ML estimates for possibly hypothetical materials (not calculations).

Calculations on cubic PdRhY$_2$ in Fm$\bar{3}$m, no. 225 with ML-r²SCAN yield a plasma energy of 5.81 eV.
With ML-r²SCAN, we obtain for monoclinic Al$_2$Fe$_2$Rh in C2/m, no. 12 a plasma energy of 4.48 eV.
Calculations on TiNb4In in C2/m with ML-r²SCAN yield a plasma energy of 3.55 eV.
With ML-r2SCAN+rVV10, we obtain for tetragonal PSe$_3$Sn$_4$ in I4/mmm, no. 139 a plasma energy of 3.94 eV.
Calculations on Ca2Nb4Sn3As in P-4m2 with ML-r²SCAN yield a plasma energy of 2.77 eV.
Calculations on HfZr2PbO in P-42m with ML-r²SCAN yield a plasma energy of 3.50 eV.
Calculations on the vanadium cerium fluoride V2CeF8 in #74 with ML-r²SCAN yield a plasma energy of 0.34 eV.
Calculations on SmPdAs in P63/mmc with ML-r²SCAN yield a plasma energy of 1.99 eV.
Calculations on tetragonal Ga$_2$Rh$_{16}$WY$_{10}$Zn$_5$ in P4/mmm, no. 123 with ML-r²SCAN yield a plasma energy of 2.78 eV.
Calculations on tetragonal InLa$_6$Zn in I4/mmm, no. 139 with ML-r²SCAN yield a plasma energy of 2.64 eV.
With ML-r²SCAN, we obtain for orthorhombic Ir$_{11}$Nb$_8$Rh$_2$SrZn$_2$ in Cmcm, no. 63 a plasma energy of 2.75 eV.
With ML-r2SCAN+rVV10, we obtain for LiIn2SnSe4 in P2/m a plasma energy of 3.60 eV.
With ML-r2SCAN+rVV10, we obtain for trigonal C$_2$Sn$_2$Sr$_3$ in P$\bar{3}$m1, no. 164 a plasma energy of 3.44 eV.
Calculations on orthorhombic As$_2$Ba$_{19}$Fe$_9$Pt$_9$ in Pmn2$_1$, no. 31 with ML-r2SCAN+rVV10 yield a plasma energy of 0.98 eV.
Calculations on hexagonal B$_{53}$LiY$_{27}$ in P$\bar{6}$m2, no. 187 with ML-r²SCAN yield a plasma energy of 2.42 eV.
With ML-r²SCAN, we obtain for Sc5ZrCo4 in Cm a plasma energy of 2.06 eV.
With ML-r²SCAN, we obtain for SrAg6Au6 in I-43m a plasma energy of 5.07 eV.
With ML-r2SCAN, from the Fermi surface, we obtain for orthorhombic As$_8$Ce$_5$Se$_{32}$Th$_{35}$ in Immm, no. 71 a ⟨ħω_p⟩ of 3.20 eV.
Calculations on HfZr4Sc3CN in P3m1 with ML-r²SCAN yield a plasma energy of 2.38 eV.
Calculations on hexagonal CrFe$_3$Sc$_2$ in P6$_3$/mmc, no. 194 with ML-r²SCAN yield a plasma energy of 2.65 eV.
Calculations on monoclinic AlMo$_3$Y in P2$_1$/m, no. 11 with ML-r²SCAN yield a plasma energy of 3.01 eV.
With ML-r²SCAN, we obtain for hexagonal In$_2$MgPt$_8$Sn in P6$_3$mc, no. 186 a plasma energy of 3.32 eV.
With ML-r²SCAN, we obtain for tetragonal CoDyFe$_3$Ir$_3$Pt$_4$ in P4/mmm, no. 123 a plasma energy of 3.64 eV.
With ML-r²SCAN, we obtain for orthorhombic AgIrMg$_3$ in Cmcm, no. 63 a plasma energy of 5.31 eV.